Surrogate-model predictions for known or invented materials (not first-principles results):

According to ML-r2SCAN, Ti3Sr on top of amorphous Al2O3 (remark: a learned potential made the glass; this method failed a lab check) has an effective work function of 3.2 eV.
According to ML-r2SCAN+rVV10 with HSE06 band edges, orthorhombic BaAg2(112)/ilmenite-type CaSnO3(0001) (remark: this method failed a lab check) has an electron barrier of 0.0 eV.
According to ML-r2SCAN+rVV10, the (113) face of C3H10N10O (P-1, No. 2) has an ionization potential of 6.1 eV.
According to ML-r2SCAN+rVV10, Cu3Au(111) on Sc2O3(110) (bixbyite structure) (remark: this method failed a lab check) has a work of separation of 1.0 J/m².